Estimated by a model fitted to DFT

Q: What does ML-r²SCAN+rVV10 give for I4<sub>1</sub>/amd WB(001)/Cmcm TiSi<sub>2</sub>(010)?
A: The ideal work of separation is 4.14 J/m2.

Q: What does ML-r²SCAN+rVV10 give for P-42<sub>1</sub>c Pd<sub>4</sub>S(001)/P4<sub>1</sub>32 Ta<sub>3</sub>Al<sub>2</sub>C(100)?
A: The ideal work of separation is 5.26 J/m2.